non-crystalline Si$_{0.71}$B$_{0.16}$La$_{0.13}$O$_{0.571}$N$_{0.856}$ / ML-r2SCAN with HSE06's shift (remark: a learned potential made the glass; this method failed a lab check) / predicted Tauc gap 4.66 eV
amorphous Co86Zn14 oxide / ML-r2SCAN with HSE06's shift (remark: a learned potential made the glass; this method failed a lab check) / predicted Tauc gap 3.59 eV
non-crystalline W$_9$Sb$_{24}$B$_8$Se$_{59}$ / ML-r2SCAN with HSE06's shift (remark: a learned potential made the glass; this method failed a lab check) / predicted Tauc gap 1.48 eV
non-crystalline 89.5SiO$_2$·6.1B$_2$O$_3$·4.4Y$_2$O$_3$ / ML-r2SCAN with HSE06's shift (remark: a learned potential made the glass; this method failed a lab check) / predicted Tauc gap 6.98 eV